Learned estimates of DFT results for real and hypothetical materials

We ran ML-r2SCAN on YRhZn4 (Cmcm) and found that its room-temperature resistivity is 31.7 uOhm cm.

When Ti3Pd2Sn3 (P-62m) is calculated with ML-r2SCAN, the room-temperature resistivity is 67 uOhm cm.

We ran ML-PBEsol + spin-orbit coupling on MgTe4 (P4/mcc) and found that its room-temperature resistivity is 62 uOhm cm.

When LaMg4Zn2 (P41212) is calculated with ML-r2SCAN, the room-temperature resistivity is 37.8 uOhm cm.